Estimated by a model fitted to DFT

When a nearest-neighbor Be_i–Te_N pair in hexagonal GaN is calculated with ML-DFT-HSE06, the E_bind (positive = bound) for (Te_N-Be_i)^3+ from Te_N^+ + Be_i^2+ is -0.86 eV.

We ran ML-DFT-HSE06 on a nearest-neighbor Be_i–F_S pair in tungstenite (WS2) (space group P63/mmc) and found that its E_bind (positive = bound) for (F_S-Be_i)^- from F_S^- + Be_i^0 is 1.09 eV.

We ran estimated DFT-HSE06 on a nearest-neighbor Fe_In–As_In pair in cubic InP (space group F-43m) and found that its E_bind (positive = bound) for (As_In-Fe_In)^- from As_In^0 + Fe_In^- is 0.07 eV.

We ran ML-estimated DFT-HSE06 on a nearest-neighbor Co_i–O_S pair in 2H-MoS2 and found that its E_bind (positive = bound) for (O_S-Co_i)^+ from O_S^0 + Co_i^+ is 0.11 eV.

We ran ML-estimated DFT-HSE06 on F on C's site next to S on Si's site in 4H-SiC (space group P63mc) and found that its E_bind (positive = bound) for neutral defects is 2.89 eV.

We ran ML-predicted DFT-HSE06 on a nearest-neighbor O_Hf–Li_Hf pair in baddeleyite-type HfO2 and found that its E_bind (positive = bound) for (Li_Hf-O_Hf)^0 from Li_Hf^- + O_Hf^+ is 1.51 eV.

When Ga on Si's site next to Ru on Si's site in zinc-blende SiGe (space group F-43m) (an ordered alloy) is calculated with ML-DFT-HSE06, the E_bind (positive = bound) for (Ga_Si-Ru_Si)^+ from Ga_Si^- + Ru_Si^2+ is 0.54 eV.

We ran ML-predicted DFT-HSE06 on a nearest-neighbor N_i–Mo_Zr pair in monoclinic ZrO2 (space group P21/c) and found that its E_bind (positive = bound) for (Mo_Zr-N_i)^0 from Mo_Zr^+ + N_i^- is 1 eV.